Predictions of a model fitted to DFT for possibly hypothetical materials (not calculations).

When a-Ga₂₀Ge₁₉As₂₀O₄₁ (at.%) is calculated with an ML model of a learned potential, the mass density ρm is 4.34 g/cm³.
We ran an ML model of a learned potential on amorphous Ge21Te9S70 and found that its mass density ρm is 2.67 g/cm³.
When a-Ge₆As₂₂Te₃₄Se₃₈ (at.%) is calculated with an ML model of a learned potential, the mass density ρm is 4.78 g/cm³.
We ran an ML model of a learned potential on a-(SiO₂)₀.₈₁₇(Al₂O₃)₀.₁₄₈(Ta₂O₅)₀.₀₃₆ and found that its mass density ρm is 2.59 g/cm³.
We ran an ML model of a learned potential on amorphous As17Se83 and found that its mass density ρm is 4.15 g/cm³.
When amorphous Si63La37 oxide is calculated with an ML model of a learned potential, the mass density ρm is 3.90 g/cm³.
We ran an ML model of a learned potential on a-As₄₉Sb₈Te₁₅Se₂₈ (at.%) and found that its mass density ρm is 4.79 g/cm³.
We ran an ML model of a learned potential on a-Si₂₃As₁₁Te₂₀S₄₆ (at.%) and found that its mass density ρm is 2.78 g/cm³.
When a-Y₀.₅₆Mg₀.₄₄O₁.₁₅N₀.₀₈₇ is calculated with an ML model of a learned potential, the mass density ρm is 4.27 g/cm³.
We ran an ML model of a learned potential on a-(SiO₂)₀.₇₀₉(Al₂O₃)₀.₁₄₃(MgO)₀.₁₄₉ and found that its mass density ρm is 2.40 g/cm³.
We ran an ML model of a learned potential on a-As₂₄Sb₁₈Te₁₃Se₄₅ (at.%) and found that its mass density ρm is 4.87 g/cm³.
When a-As₂₀Sb₄Se₅₈S₁₈ (at.%) is calculated with an ML model of a learned potential, the mass density ρm is 3.95 g/cm³.
We ran an ML model of a learned potential on amorphous Ge26Si18Ga9S47 and found that its mass density ρm is 2.85 g/cm³.
We ran an ML model of a learned potential on amorphous Ge26Sb14Te60 and found that its mass density ρm is 5.69 g/cm³.
We ran an ML model of a learned potential on amorphous Sb46Si7Ge21Te26 and found that its mass density ρm is 5.58 g/cm³.
When a-(La₂O₃)₀.₃₆₁(SiO₂)₀.₄₄₉(SrO)₀.₁₉ is calculated with an ML model of a learned potential, the mass density ρm is 4.98 g/cm³.
When a-Ge₃₂As₇Te₆₁ (at.%) is calculated with an ML model of a learned potential, the mass density ρm is 5.29 g/cm³.
We ran an ML model of a learned potential on a-Si₀.₅₈Al₀.₃₂Y₀.₁O₁.₁₉₃N₀.₃₉₈ and found that its mass density ρm is 2.96 g/cm³.
We ran an ML model of a learned potential on a-As₃₄Sb₁₅Se₅₁ (at.%) and found that its mass density ρm is 4.60 g/cm³.
When a-(GeO₂)₀.₉₂₅(Al₂O₃)₀.₀₄₃(Ta₂O₅)₀.₀₃₂ is calculated with an ML model of a learned potential, the mass density ρm is 3.38 g/cm³.
When a-(GeO₂)₀.₆₁₁(La₂O₃)₀.₁₅₃(Sc₂O₃)₀.₁₆(Al₂O₃)₀.₀₇₆ is calculated with an ML model of a learned potential, the mass density ρm is 4.38 g/cm³.
When amorphous Si39La34Mg23Ti4 oxynitride with 23% N is calculated with an ML model of a learned potential, the mass density ρm is 4.36 g/cm³.
When a-Ga₈Ge₁₃Te₇₉ (at.%) is calculated with an ML model of a learned potential, the mass density ρm is 5.42 g/cm³.
We ran an ML model of a learned potential on amorphous Y57La19Si13Sr11 oxide and found that its mass density ρm is 4.92 g/cm³.
When amorphous As74Al18Ta8 oxide is calculated with an ML model of a learned potential, the mass density ρm is 3.70 g/cm³.
When a-Si₁₂As₂₀Sb₁₃Te₄₃Se₁₂ (at.%) is calculated with an ML model of a learned potential, the mass density ρm is 4.91 g/cm³.
When amorphous Si70Ti30 oxide is calculated with an ML model of a learned potential, the mass density ρm is 2.53 g/cm³.
We ran an ML model of a learned potential on a-Ge₁₃Si₁₈Se₂₁S₄₈ (at.%) and found that its mass density ρm is 2.34 g/cm³.
We ran an ML model of a learned potential on amorphous Ge62Sb38 and found that its mass density ρm is 5.31 g/cm³.
When a-Ga₂₁As₉Se₇₀ (at.%) is calculated with an ML model of a learned potential, the mass density ρm is 4.42 g/cm³.
We ran an ML model of a learned potential on a-As₁₀Sb₈Se₈₂ (at.%) and found that its mass density ρm is 4.38 g/cm³.
We ran an ML model of a learned potential on amorphous As92Ta8 oxynitride with 26% N and found that its mass density ρm is 4.37 g/cm³.